Estimates, from a fitted model

For each compound: ML-estimated melting temperature [K]; ML-estimated thermal conductivity λ [W/(m K)]; ML-estimated volume modulus [GPa]; ML-estimated average atomic volume [Å^3]; ML-estimated highest phonon frequency [THz]
Tb$_{26}$Fe$_{8}$Al$_{9}$ | 1128, 1.18, 60, 24.4, 7.2
SnCl$_{4}$ | 290, 1.25, 8, 31.7, 12
Tl$_{5}$S$_{3}$ | 698, 0.74, 19, 28.0, 7.9
CrGe3 | 1053, 8.5, 110, 15.60, 8.2
Ce$_{5}$Si$_{3}$ | 1601, 1.50, 51, 26.7, 8.4
Ir0.9Ni0.1Sn | 1626, 16.0, 160, 18.67, 7.0
Ti$_{2}$Zr (space group #194) | 1725, 16.2, 100, 19.58, 6.6
HoS$_{0.891}$Cl$_{0.099}$O$_{0.006}$ | 2405, 17.9, 100, 20.7, 9.5
HfBr$_{4}$ | 685, 0.90, 12, 32.7, 7.8
Eu$_{2}$Al | 1044, 2.62, 25, 33.0, 5.6
Sm26Ru8Mg9 | 1012, 0.90, 54, 27.4, 6.9
ClO | 157, 2.28, 6.7, 21.2, 27
Ba0.98Cs0.02Fe2Se3 | 1355, 1.52, 31, 25.2, 8.7
NbOF$_{3}$ | 702, 2.07, 35, 13.46, 29
Eu$_{2}$Cu$_{2}$Sb$_{3}$ | 1305, 3.47, 51, 24.8, 5.4
Gd$_{2}$Cu$_{2}$O$_{5}$ | 1910, 3.01, 110, 13.10, 20
Ni2O | 1466, 23.9, 180, 10.00, 14
Dy$_{2}$Se$_{3}$O$_{9}$ | 1076, 1.89, 38, 15.11, 26
MgPb$_{2}$F$_{6}$ | 1061, 1.21, 57, 14.12, 14
FeCuIr2Se6 | 1134, 1.90, 80, 19.39, 7.8
DySe | 2468, 20.8, 80, 23.2, 5.4
GdAl | 1540, 10.5, 60, 24.3, 7.7
Mn$_{3}$Ga$_{2}$Se$_{2}$ | 1086, 3.12, 53, 18.37, 8.2
SiPdW | 1881, 9.9, 230, 14.03, 13